README: all listed values are machine-learned estimates of what the stated method would give and should not be cited as calculations or measurements. Some random noise has been added.

The complex binding energy (isolated defects minus complex) for neutral defects for the scandium–carbon complex (Scᵢ–C_N) in wurtzite gallium mononitride (#186), according to ML-DFT-HSE06, is 3.8 eV.
For the complex binding energy (neutral pair from neutral constituents, positive means attraction) for the complex formed by Ag on the Si site and the C vacancy in 3C-silicon carbide (F$\bar{4}$3m), the ML-DFT-HSE06 value is about 4.46 eV.
Result for B on Cu's site next to Fe on Cu's site in cuprite Cu2O, ML-DFT-HSE06 level, binding energy (positive = bound) for neutral pair from neutral constituents: 2.3 eV.
For a vacancy of O next to Re on Zr's site in ZrSiO4 (I41/amd), the ML-DFT-HSE06 binding energy (positive if they attract) (between neutral defects) is 2.9 eV.
If ML-DFT-HSE06 is used for the S_i–Sc_i center in 4H-SiC, the resulting pair binding energy for neutral defects (> 0 is attractive) is about 3.5 eV.
Property: pair binding energy (energy cost of separating the pair) for neutral pair from neutral constituents; system: a bismuth atom occupying an oxygen lattice site paired with carbon at an interstitial site (Bi_O–Cᵢ) in C-type yttria; ML-DFT-HSE06 value: 1.0 eV.
The predicted complex binding energy (neutral pair from neutral constituents, > 0 is attractive) for the Hf_Ti-Ge_Ti complex in rutile TiO2, using ML-DFT-HSE06, is 0.11 eV.
We report the ML-DFT-HSE06 pairing energy (isolated neutral defects minus neutral pair, positive if bound) for the Mo vacancy directly beside the fluorine-on-Mo substitution in 1L MoTe2 as 1.37 eV.
In this work, the binding energy (positive if they attract) (between neutral defects) for the Fe-O pair (Fe_{Sn}–Oᵢ) in α-SnO at the ML-DFT-HSE06 level is 0.51 eV.
[ML-DFT-HSE06] The pairing energy (energy cost of separating the pair) for neutral pair from neutral constituents for Ag on Zn's site next to interstitial B in zinc-blende ZnSe (F-43m) is 2.7 eV.
Turning to the hafnium-on-W substitution in the first coordination shell of germanium occupying one W site in 1L WS2, the ML-DFT-HSE06 pair binding energy (neutral charge states, negative if unbound) amounts to 0.85 eV.
